Learned estimates of DFT results for known or invented materials (not simulated directly).

We ran ML-r2SCAN+D4 on Li3Ta2Ti3Zn2Cr3O19 in Imma and found that its Young's modulus is 201 GPa.
We ran ML-r2SCAN on Au5Mg4Sb in P4/mmm and found that its Young's modulus is 56 GPa.
When AlMgBS4 in I-4 is calculated with ML-r2SCAN+rVV10, the Young's modulus is 76 GPa.
We ran ML-r2SCAN on Na3TeGe2P3 in Cm and found that its Young's modulus is 35 GPa.
When CaYAgTe3 in Cmcm is calculated with ML-r2SCAN+rVV10, the Young's modulus is 39 GPa.
We ran ML-r2SCAN+U on Re2Ti3O10 in I41md and found that its Young's modulus is 284 GPa.
We ran ML-r2SCAN on Sc6Ti10C15 in Im-3m and found that its Young's modulus is 350 GPa.
When Y3Si3Ag2Ge3Pt22 in P-3 is calculated with ML-r2SCAN, the Young's modulus is 146 GPa.
When InNaSb3As in Pnma is calculated with ML-r2SCAN+rVV10, the Young's modulus is 40 GPa.
When BiGeSbO6 in P312 is calculated with ML-r2SCAN, the Young's modulus is 192 GPa.
When IrAgCo2MnSc8 in I-4m2 is calculated with ML-r2SCAN+rVV10, the Young's modulus is 82 GPa.
When Ca2Y3Sc4Ga3N12 in P4/mmm is calculated with ML-r2SCAN, the Young's modulus is 248 GPa.
When Sn6Te5Se in C2/m is calculated with ML-r2SCAN+rVV10, the Young's modulus is 75 GPa.
We ran ML-r2SCAN on SrY12Co6 in Im-3 and found that its Young's modulus is 53 GPa.
We ran ML-r2SCAN on LuSr2O3I in Fm-3m and found that its Young's modulus is 95 GPa.
When OsNi2O6 in P42/mnm is calculated with ML-r2SCAN+U, the Young's modulus is 217 GPa.